Q: What does ML-r²SCAN+rVV10 shifted to the HSE06 gap give for K2BaLa7H7Br20 in P-3m1?
A: The Δn (long-wavelength limit) is 0.03.

Q: What does ML-r2SCAN give for Sc2TiRu2 in Cmmm, no. 65?
A: The mean interband ε″ (800–2500 nm) is 23.